Surrogate-model predictions

* diamond cubic Si, nickel interstitial adjacent to the vanadium interstitial: ML-hybrid DFT (HSE06) (remark: shallow levels aren't counted) E(2+/1+) - E_VBM 0.29 eV
* InGaZnO4 (space group #10), Mg_{Zn}–Fe_{i} pair, ordered mixed crystal: ML-hybrid DFT (HSE06) (remark: shallow levels aren't counted) E(2+/1+) - E_VBM 1.67 eV
* alpha-Al2O3, Ge_{Al}–Nb_{Al} pair: ML-predicted hybrid DFT (HSE06) (remark: shallow levels aren't counted) E(1−/2−) - E_VBM 7.2 eV
* 4H-SiC, O_{C}–Fe_{i} pair: estimated hybrid DFT (HSE06) (remark: shallow levels aren't counted) E(1+/0) - E_VBM 2.16 eV